Estimates from a network trained on simulations (not first-principles results):

According to ML-r²SCAN+rVV10 with HSE06 band edges, the silver aluminate (10-10)/TiPtGe(100) interface has a conduction offset (film less substrate) of -0.46 eV.
According to ML-r2SCAN, BaAl2Sn2 (Pnma) has a reflectance (550 nm) of 57.8 %.
According to ML-r2SCAN, Pb2HfO4 (P3221) has a distance to the next valence band of 0.044 eV.
According to ML-r²SCAN with HSE06's shift, melt-quenched amorphous Ti0.56B0.44Ox (remark: a learned potential made the glass; this method failed a lab check) has a refractive index at 633 nm of 2.049.